# A fitted model's guesses for known or invented materials (not first-principles results)

In₀.₆₈₇₅Ga₀.₃₁₂₅As/Cd₀.₃₇₅Mg₀.₆₂₅S₀.₈₇₅Se₀.₁₂₅ heterojunction, strained to ZnSe₀.₃₇₅Te₀.₆₂₅ (110) by ML-HSE06 + spin-orbit coupling (remark: this method failed a lab check) => hole barrier from the first layer into the second 1.80 eV
Al₀.₆₈₇₅Ga₀.₃₁₂₅As₀.₁₈₇₅P₀.₈₁₂₅/InP heterojunction, strained to GaAs (001) by ML-HSE06 + spin-orbit coupling (remark: this method failed a lab check) => hole barrier from the first layer into the second -0.32 eV
In₀.₅₆₂₅Ga₀.₄₃₇₅As/In₀.₃₁₂₅Al₀.₆₈₇₅As heterojunction, strained to InAs (001) by ML-HSE06 + spin-orbit coupling (remark: this method failed a lab check) => hole barrier from the first layer into the second 0.24 eV
GaAs0.75Sb0.25/Si0.65625Ge0.34375 on Ge(001) by ML-HSE06 + spin-orbit coupling (remark: this method failed a lab check) => hole barrier from the first layer into the second 0.20 eV
Al₀.₄₃₇₅Ga₀.₅₆₂₅N/In₀.₂₅Al₀.₇₅N heterojunction, strained to ZnO (0001) by ML-HSE06 + spin-orbit coupling (remark: this method failed a lab check) => hole barrier from the first layer into the second 0.00 eV
Hg₀.₁₈₇₅Mg₀.₈₁₂₅S₀.₃₁₂₅Se₀.₆₈₇₅/InAs heterojunction, strained to InP (001) by ML-HSE06 + spin-orbit coupling (remark: this method failed a lab check) => hole barrier from the first layer into the second -1.52 eV
Ge₀.₉₆₈₇₅Sn₀.₀₃₁₂₅/Si₀.₈₇₅Sn₀.₁₂₅ heterojunction, strained to Si₀.₈₇₅Sn₀.₁₂₅ (001) by ML-HSE06 + spin-orbit coupling (remark: this method failed a lab check) => hole barrier from the first layer into the second 0.63 eV
Zn₀.₃₇₅Mg₀.₆₂₅Se/Cd₀.₃₁₂₅Mg₀.₆₈₇₅S₀.₁₂₅Se₀.₈₇₅ heterojunction, strained to In₀.₂₅Al₀.₇₅As (001) by ML-HSE06 + spin-orbit coupling (remark: this method failed a lab check) => hole barrier from the first layer into the second 0.00 eV
InAs/In₀.₁₂₅Al₀.₈₇₅As₀.₂₅Sb₀.₇₅ heterojunction, strained to AlAs (001) by ML-HSE06 + spin-orbit coupling (remark: this method failed a lab check) => hole barrier from the first layer into the second -0.27 eV
Zn₀.₅Cd₀.₅Se/In₀.₁₂₅Al₀.₃₁₂₅Ga₀.₅₆₂₅As₀.₅₆₂₅P₀.₄₃₇₅ heterojunction, strained to In₀.₈₁₂₅Al₀.₁₈₇₅P (001) by ML-HSE06 + spin-orbit coupling (remark: this method failed a lab check) => hole barrier from the first layer into the second -0.62 eV
In₀.₁₂₅Ga₀.₈₇₅As₀.₀₆₂₅Sb₀.₉₃₇₅/Zn₀.₄₃₇₅Cd₀.₅₆₂₅S heterojunction, strained to In₀.₆₈₇₅Al₀.₃₁₂₅P (001) by ML-HSE06 + spin-orbit coupling (remark: this method failed a lab check) => hole barrier from the first layer into the second 2.32 eV
Si₀.₀₆₂₅Ge₀.₈₇₅Sn₀.₀₆₂₅/Sn heterojunction, strained to Si (001) by ML-HSE06 + spin-orbit coupling (remark: this method failed a lab check) => hole barrier from the first layer into the second 0.00 eV
In₀.₁₂₅Ga₀.₈₇₅As/GaAs₀.₃₇₅P₀.₆₂₅ heterojunction, strained to In₀.₅Ga₀.₅As (001) by ML-HSE06 + spin-orbit coupling (remark: this method failed a lab check) => hole barrier from the first layer into the second 0.08 eV
In0.1875Al0.8125Sb/Cd0.9375Mg0.0625Se0.8125Te0.1875 on AlSb(001) by ML-HSE06 + spin-orbit coupling (remark: this method failed a lab check) => hole barrier from the first layer into the second 1.01 eV
GaAs₀.₆₈₇₅Sb₀.₃₁₂₅/Al₀.₃₇₅Ga₀.₆₂₅As₀.₈₁₂₅Sb₀.₁₈₇₅ heterojunction, strained to GaAs (110) by ML-HSE06 + spin-orbit coupling (remark: this method failed a lab check) => hole barrier from the first layer into the second 0.36 eV
Al0.3125Ga0.6875P/Zn0.25Cd0.1875Mg0.5625S on GaP(001) by ML-HSE06 + spin-orbit coupling (remark: this method failed a lab check) => hole barrier from the first layer into the second 1.36 eV